| crystal | theory | remark | modulus of elasticity in tension [GPa] |
|---|---|---|---|
| a-Pb–Hf–Cu–Ti (32 at.% Pb, 27 at.% Hf, 22 at.% Cu and 19 at.% Ti) | ML-r²SCAN | a learned potential made the glass; the modulus is about 15% above a fully relaxed glass's | 66 |
| non-crystalline Ca–Si–H (23 at.% Ca, 69 at.% Si and 8 at.% H, 2.265 g/cm3) | ML-r²SCAN+rVV10 | a learned potential made the glass | 77 |